Estimated by a model fitted to DFT

When a Tl(0001) coating on TiAl-ended Ti₃AlC(111) (antiperovskite type) is calculated with estimated r2SCAN+rVV10 (remark: this method has passed no lab check, and failed one on pairs that react), the work of separation W_sep is 1.98 J/m2.
We ran estimated r2SCAN+rVV10 on Hf₂Ge(112) on a Ti₃O(101̄0) substrate and found that its work of separation W_sep is 3.71 J/m2.
We ran estimated r2SCAN+rVV10 on PdCu₃(111) on a V₃S(101) substrate and found that its work of separation W_sep is 3.16 J/m2.
When Cmce Ga(111) on Pm-3m NdZn(110) is calculated with estimated r2SCAN+rVV10, the work of separation W_sep is 2.18 J/m2.
When Ba₂BiSbO₆(101̄1) on a 6H SiC(0001)B substrate is calculated with estimated r2SCAN+rVV10, the work of separation W_sep is 2.38 J/m2.
When Nb₃Si₂(110) on a MgBr₂(0001) substrate is calculated with estimated r2SCAN+rVV10 (remark: this method failed a lab check: work of separation), the work of separation W_sep is 0.4 J/m2.
We ran estimated r2SCAN+rVV10 on CrB₄(101) on a Mn₃Ga(001) substrate and found that its work of separation W_sep is 4.13 J/m2.
When Pm-3m ZrRh3(100) on P21/m ZrS3(001) is calculated with estimated r2SCAN+rVV10 (remark: this method failed a lab check: work of separation), the work of separation W_sep is 2.25 J/m2.
We ran estimated r2SCAN+rVV10 on Pm-3m PbTiO3(100) on I-42d CuInSe2(101) and found that its work of separation W_sep is 0.61 J/m2.
We ran estimated r2SCAN+rVV10 on NbB(001) on a CaAg(010) substrate and found that its work of separation W_sep is 1.93 J/m2.
When KAuO₂(011) on an YSF(0001) substrate is calculated with estimated r2SCAN+rVV10, the work of separation W_sep is 0.89 J/m2.
We ran estimated r2SCAN+rVV10 on Ti₅Si₃(0001) on an Ir₄Si₅(101̄) substrate and found that its work of separation W_sep is 3.59 J/m2.
We ran estimated r2SCAN+rVV10 on WC(101̄1) on a CoSi₂(110) substrate and found that its work of separation W_sep is 4.12 J/m2.
We ran estimated r2SCAN+rVV10 on CaSnF₆(011̄2) on a SnO₂(100) substrate and found that its work of separation W_sep is 0.95 J/m2.
When ScRh₃(111) on a tetragonal PbTiO₃(100) substrate is calculated with estimated r2SCAN+rVV10 (remark: this method failed a lab check: work of separation), the work of separation W_sep is 2 J/m2.
When Mg(0001) on TaN(110) (rock salt structure) is calculated with estimated r2SCAN+rVV10 (remark: this method has passed no lab check, and failed one on pairs that react), the work of separation W_sep is 2.49 J/m2.